Surrogate-model predictions

Fm-3m PtSn2(111) on I4/mmm Ca4As2O(101) / estimated r2SCAN+rVV10 (remark: this method failed a lab check: work of separation) / work of separation 1.14 J/m²
Cu(001)/tetragonal zirconia-structured HfO2(001) stack / estimated r2SCAN+rVV10 (remark: this method failed a lab check: a work of adhesion's change between two substrates) / work of separation 1 J/m²
RuAl(110)/Ni2B(101) stack / estimated r2SCAN+rVV10 (remark: this method has passed no lab check, and failed one on pairs that react) / work of separation 4.42 J/m²
Bi4Se3(0001) [R-3m]/Al2O3(0001) [R-3c] interface / estimated r2SCAN+rVV10 (remark: this method failed a lab check: work of separation) / work of separation 0.54 J/m²
P21/m MoTe2(001) on Fm-3m Ni(100) / estimated r2SCAN+rVV10 / work of separation 1.7 J/m²
Y6WO12(10-11) [R-3]/Mg2Sn(111) [Fm-3m] interface / estimated r2SCAN+rVV10 / work of separation 1.55 J/m²
BaSnO3(110) [Pm-3m]/Ba2MgWO6(110) [Fm-3m] interface / estimated r2SCAN+rVV10 / work of separation 1.21 J/m²
NbSe2(0001) [P63/mmc]/RuP2(010) [Pnnm] interface / estimated r2SCAN+rVV10 (remark: this method failed a lab check: work of separation) / work of separation 0.66 J/m²
IrO2(100) [P42/mnm]/KAuO2(011) [Pmmm] interface / estimated r2SCAN+rVV10 (remark: this method failed a lab check: work of separation) / work of separation 1.36 J/m²
CoAl(110)/RhSi(110) stack / estimated r2SCAN+rVV10 (remark: this method has passed no lab check, and failed one on pairs that react) / work of separation 3.34 J/m²
AuSn(10-10) [P63/mmc]/AgAlSe2(110) [I-42d] interface / estimated r2SCAN+rVV10 (remark: this method failed a lab check: work of separation) / work of separation 0.88 J/m²
Sc2C(01-11) [P-3m1]/VN(100) [Fm-3m] interface / estimated r2SCAN+rVV10 / work of separation 2.4 J/m²
Ca(111) [Fm-3m]/PbI2(0001) [P63mc] interface / estimated r2SCAN+rVV10 (remark: this method failed a lab check: work of separation) / work of separation 0.98 J/m²
Cd(0001) on Pd2Si(11−21) (Fe2P structure) / estimated r2SCAN+rVV10 (remark: this method has passed no lab check, and failed one on pairs that react) / work of separation 1.78 J/m²
Ca(001)/YTaO4(−111) stack / estimated r2SCAN+rVV10 (remark: this method failed a lab check: a work of adhesion's change between two substrates) / work of separation 1.13 J/m²
Mg4Nb2O9(0001) [P-3c1]/Sc2O2S(0001) [P63/mmc] interface / estimated r2SCAN+rVV10 / work of separation 0.68 J/m²
TaP(001) [I41md]/RbBr(100) [Fm-3m] interface / estimated r2SCAN+rVV10 (remark: this method failed a lab check: work of separation) / work of separation 0.66 J/m²
Pd(100) [Fm-3m]/TaON(100) [P21/c] interface / estimated r2SCAN+rVV10 (remark: this method failed a lab check: work of separation) / work of separation 1.34 J/m²
Cd(0001)/polar orthorhombic hafnia-structured HfO2(210) stack / estimated r2SCAN+rVV10 (remark: this method failed a lab check: a work of adhesion's change between two substrates) / work of separation 0.74 J/m²
Nb5B6(010) [Cmmm]/TaB2(10-11) [P6/mmm] interface / estimated r2SCAN+rVV10 / work of separation 4 J/m²
W2B(211) [I4/mcm]/WSi2(101) [I4/mmm] interface / estimated r2SCAN+rVV10 / work of separation 4.41 J/m²
LaZn5(0001) [P6/mmm]/Ta2AlC(0001) [P63/mmc] interface / estimated r2SCAN+rVV10 / work of separation 4.36 J/m²
Ni2Si(100) [Pnma]/Dy(10-10) [P63/mmc] interface / estimated r2SCAN+rVV10 / work of separation 3.68 J/m²
P6/mmm YCu5(10-10) on Cmcm CsCuO(110) / estimated r2SCAN+rVV10 (remark: this method failed a lab check: work of separation) / work of separation 0.64 J/m²
P63/mmc Ru(0001) on Pm-3m ZrIr3(100) / estimated r2SCAN+rVV10 / work of separation 5.39 J/m²
In(110) [I4/mmm]/ThNi2(10-10) [P6/mmm] interface / estimated r2SCAN+rVV10 / work of separation 3.19 J/m²
AgGaTe2(110) [I-42d]/CdSe(110) [F-43m] interface / estimated r2SCAN+rVV10 / work of separation 0.85 J/m²
W(110) [Im-3m]/CdSnAs2(101) [I-42d] interface / estimated r2SCAN+rVV10 (remark: this method failed a lab check: work of separation) / work of separation 2.38 J/m²
Fd-3m LuIr2(111) on Fd-3m YNi2(111) / estimated r2SCAN+rVV10 / work of separation 5.09 J/m²
GaSe(0001) [P-6m2]/Rb2CaH4(001) [I4/mmm] interface / estimated r2SCAN+rVV10 / work of separation 0.2 J/m²
Ac(111) [Fm-3m]/Cr3C(010) [Pnma] interface / estimated r2SCAN+rVV10 / work of separation 3.22 J/m²
SrAgP(10-10) [P63/mmc]/InN(10-10) [P63mc] interface / estimated r2SCAN+rVV10 / work of separation 0.91 J/m²